Estimates, from a fitted model

For each compound: ML-estimated incompressibility [GPa]; ML-estimated total thermal conductivity [W m⁻¹ K⁻¹]; ML-estimated highest phonon frequency [cm-1]; ML-estimated Debye characteristic temperature [K]; ML-estimated enthalpy of formation [eV/atom]
ErAsPd2O8, 140 5.2 792 390 -1.52
ZnCl2O6, 21 1.63 1100 270 -0.42
Ga0.027In0.5121Nb3Te4, 74 1.51 275 210 -0.53
Al1 B1 Zn1, 110 64 576 560 -0.09
Al1 Na3 S2, 27 1.97 416 290 -1.07
ZnNi3C, 180 14.5 676 310 -0.12
O26 P6 Zn11, 61 3.07 1175 380 -2.27
Ca7SnN6, 80 2.73 637 440 -0.95
Bi1 Ca2 O5, 110 2.90 642 400 -2.24
Ca2 Fe1 O6 Pd1, 150 2.96 632 490 -2.00
Zn1.92Ti1.02Pb0.02O4, 160 2.46 735 500 -2.45
Ho2 S11 W4, 80 4.42 442 280 -1.18
Na5CoTe4 [Pbca], 21 1.09 230 170 -0.83
As12 Cd16 Eu5 Rb3 Sb4, 41 1.34 184 190 -0.59
La2Ru1.5Ir1.5Ge5, 130 2.71 285 280 -0.74
CoBiH3O3, 44 1.52 2839 270 -0.95
In0.24Re0.76O2, 230 8.7 805 460 -1.71
Sb7 Si4 Sr1 Yb1, 50 1.88 370 220 -0.35
Cl1 Fe1 Te1, 30 2.19 308 200 -0.60
Al1 Cu2 In1 O5, 160 5.7 736 470 -1.84
Al3 Se6 Tl2, 24 0.63 434 170 -0.88
As4 Br1 H4 N1 S6, 16 1.28 1757 200 -0.18
Cr0.98Eu0.02As, 100 4.47 276 360 -0.34
Mn2CuS3, 65 2.83 341 280 -0.76